Properties predicted by machine learning for known or invented materials

formula & space group & system & method & remark & (0/1+) donor level above the valence band [eV] \\
\hline
CdInPTe & R3m & Te on P's site & ML-HSE06 hybrid DFT & further charges may be stable & 0.86 \\